Machine-learning estimates, not calculations

[ML-predicted r2SCAN+rVV10] orthorhombic Cs2P3(001) deposited on tetragonal Ag2BaGeS4(001): work of separation W_sep = 0.4 J m⁻²
[ML-predicted r2SCAN+rVV10] body-centered tetragonal In(110) deposited on cubic VH2(111): work of separation W_sep = 1.2 J m⁻²
[ML-predicted r2SCAN+rVV10] TiSi2(010) [Cmcm] deposited on cubic Si(100) (remark: this method failed a lab check: work of separation): work of separation W_sep = 2.3 J m⁻²
[ML-predicted r2SCAN+rVV10] orthorhombic Zn2SnO4(100) [spinel (110)] deposited on hexagonal SrAs(10-10): work of separation W_sep = 2.5 J m⁻²